Estimated by a model fitted to DFT

Q: What does ML-HSE06 give for S on O's site next to Sc on Hf's site in HfO2 (Pca21) (remark: shallow levels aren't counted)?
A: The transition level above valence band (+7/+5) is 0.69 eV.

Task: estimate the ML-predicted HSE06 result for Sn on the Ga site next to a Co_i interstitial in wurtzite GaN (remark: shallow levels aren't counted).
Answer: transition level above valence band (+3/+2) 0.71 eV

Q: What does ML-HSE06 give for a complex of Sc substituting for Mo and Al at a site normally held by Mo at nearest-neighbour separation in 2H-MoS2 (P63/mmc) (remark: shallow levels aren't counted)?
A: The transition level above valence band (-1/-2) is 0.31 eV.

Q: What does estimated HSE06 give for the nearest-neighbour pair of a single Na atom replacing Zr and a single Sr atom replacing Hf in HfZrO4 (Pc) (an ordered alloy) (remark: shallow levels aren't counted)?
A: The thermodynamic charge transition level (+1/0) from the valence band is 0.65 eV.

Task: estimate the ML-HSE result for the complex formed by interstitial vanadium and a Nb atom occupying a Zr lattice site in monoclinic ZrO<sub>2</sub> (P2<sub>1</sub>/c, monoclinic) (remark: shallow levels aren't counted).
Answer: (1+/0) CTL above the VBM 3.92 eV

Q: What does surrogate HSE06 give for the Sc_B-Sn_B pair in c-BN (remark: shallow levels aren't counted)?
A: The transition level above valence band (+1/-1) is 4.95 eV.

Q: What does estimated HSE06 give for hafnium in place of one gallium atom next to a chlorine atom at an interstitial site in beta-Ga2O3 (C2/m) (remark: shallow levels aren't counted)?
A: The transition level above valence band (+2/+1) is 2.28 eV.

Task: estimate the ML-HSE06 result for a complex of Sn substituting for Ge and interstitial Co in zinc-blende SiGe (an ordered alloy) (remark: shallow levels aren't counted).
Answer: position of the +1/0 level above the VBM 1.05 eV